Machine-learning estimates, not calculations

Zr2Se(010)/β-W(111) by surrogate r2SCAN+rVV10 -> work of separation 4.25 J/m²
P63mc GaN(10-10) on C2/m ZnV2O6(001) by surrogate r2SCAN+rVV10 -> work of separation 1.18 J/m²
LaCuOS(102)/ZnSe(110) by surrogate r2SCAN+rVV10 -> work of separation 0.79 J/m²
Fm-3m CoSi2(111) on Fm-3m PrH2(111) by surrogate r2SCAN+rVV10 -> work of separation 2.8 J/m²
TaTe4(100)/Ag2SiS3(001) by surrogate r2SCAN+rVV10 (remark: this method failed a lab check: work of separation) -> work of separation 0.39 J/m²
Pm-3m ZrIr3(111) on P63/mmc Cr2AlC(0001) by surrogate r2SCAN+rVV10 -> work of separation 6.07 J/m²
TiB(001)/CaCN2(11-20) by surrogate r2SCAN+rVV10 (remark: this method failed a lab check: work of separation) -> work of separation 1.28 J/m²
Pnma Co2Si(001) on Aea2 Si2CN4(100) by surrogate r2SCAN+rVV10 (remark: this method failed a lab check: work of separation) -> work of separation 1.59 J/m²
corundum-structured Al2O3(11−20)/Zr(0001) interface by surrogate r2SCAN+rVV10 (remark: this method failed a lab check: a work of adhesion's change between two substrates) -> work of separation 2.28 J/m²
tetragonal GeO2(100)/MnO(100) by surrogate r2SCAN+rVV10 -> work of separation 0.78 J/m²
MgAu(100)/RbLuO2(10-14) by surrogate r2SCAN+rVV10 (remark: this method failed a lab check: work of separation) -> work of separation 0.84 J/m²
Hf(0001)/TaB2(0001) by surrogate r2SCAN+rVV10 -> work of separation 7.75 J/m²
TaB2(10-12)/RuAl(110) by surrogate r2SCAN+rVV10 -> work of separation 4.32 J/m²
P6/mmm CoSn(0001) on C2/c CaAl4O7(100) by surrogate r2SCAN+rVV10 (remark: this method failed a lab check: work of separation) -> work of separation 0.86 J/m²
Pnma Co2Si(001) on Pnma NiSi(001) by surrogate r2SCAN+rVV10 -> work of separation 4.05 J/m²
Co2MnSi(111)/NbRu(110) by surrogate r2SCAN+rVV10 -> work of separation 4.73 J/m²